# ML estimates for known or invented materials (not calculations)

At the ML-r2SCAN+rVV10 level, TiAl(101) with a SrPd5(10-10) overlayer (remark: this method failed a lab check) shows an ideal work of separation (W_sep) of 4.65 J m-2. According to ML-r2SCAN+rVV10, TiAl(101) with a HoAs(100) overlayer (remark: this method failed a lab check) has an ideal work of separation (W_sep) of 1.83 J m-2. At the ML-r2SCAN+rVV10 level, AgAlS2(101) with a Li2S(110) overlayer (remark: this method failed a lab check) shows an ideal work of separation (W_sep) of 0.84 J m-2. At the ML-r2SCAN+rVV10 level, Ca4As2O(001) with an InGaAs2(112) [zincblende (110)] overlayer (remark: this method failed a lab check) shows an ideal work of separation (W_sep) of 0.64 J m-2. According to ML-r2SCAN+rVV10, Pa(101) with a LaRh2(111) overlayer (remark: this method failed a lab check) has an ideal work of separation (W_sep) of 3.15 J m-2. At the ML-r2SCAN+rVV10 level, SiC(100) (F-43m) with a ZnGeP2(100) overlayer (remark: this method failed a lab check) shows an ideal work of separation (W_sep) of 3.64 J m-2. According to ML-r2SCAN+rVV10, Sr2Nb2O7(010) with a LaMg(100) overlayer (remark: this method failed a lab check) has an ideal work of separation (W_sep) of 1.94 J m-2. At the ML-r2SCAN+rVV10 level, Ba3As2O8(0001) with a CaPtF6(01-12) overlayer (remark: this method failed a lab check) shows an ideal work of separation (W_sep) of 0.32 J m-2.